Approximate values: calculated results with some random noise added.

[approximate HSE06] The (-/2-) defect level below the bottom of the conduction band for Ca on Ga's site next to Zn on Ga's site in beta-Ga2O3 (C2/m) is about 2.65 eV.
Next is Hf on Al's site next to O on N's site in wurtzite AlN (P63mc), where approximate HSE06 puts the (-/2-) defect level below the bottom of the conduction band at 0.0 eV.
Within approximate HSE06, the (-/2-) defect level below the bottom of the conduction band for carbon at the silicon position next to zirconium at the silicon position in low quartz (silica) (remark: C_Si–Zr_Si(-2) has rearranged away from the named sites; the host may rearrange around C_Si–Zr_Si(-2)) comes to about 1.0 eV.
In approximate HSE06, the (+/0) defect level below the bottom of the conduction band associated with sodium at the calcium position next to the fluorine vacancy in cubic calcium fluoride is about 9.23 eV.
If approximate HSE06 is used for fluorine at the carbon position next to vanadium at the silicon position in 4H-silicon carbide, the resulting (3+/2+) defect level below the bottom of the conduction band is about 2.07 eV.
With the approximate HSE06 functional, the (2+/0) defect level below the bottom of the conduction band for Al on Si's site next to Si on N's site in β-Si3N4 (P63/m) works out to about 4.31 eV.
The (+/0) defect level below the bottom of the conduction band for gallium at the aluminum position in α-aluminum oxide, according to approximate HSE06, is 8.09 eV.
What does approximate HSE06 give for the (2-/3-) defect level below the bottom of the conduction band of rhenium at the tungsten position next to the tungsten vacancy in 2H-tungsten diselenide (P63/mmc) (remark: at or just beyond a band edge in HSE06)? about 0.73 eV.
Checked the approximate HSE06 (2+/+) defect level below the bottom of the conduction band for chlorine at the oxygen position next to tantalum at the zirconium position in monoclinic zirconium dioxide and got 1.6 eV.
Q: What is the approximate HSE06 (2+/+) defect level below the bottom of the conduction band for silicon at the boron position next to silicon at the boron position in h-boron nitride? A: about 3.33 eV.
